Surrogate-model predictions for possibly hypothetical materials (not first-principles results).

## SrLi₃KB₆O₁₂ (space group R3̄, No. 148), (0001) facet, from the bulk band edges
ML-HSE06 results
ionization potential: 5.97 eV

## YBa₂SbO₆ (space group Fm3̄m, No. 225), (111) facet, from the bulk band edges
ML-HSE06 results
ionization potential: 3.80 eV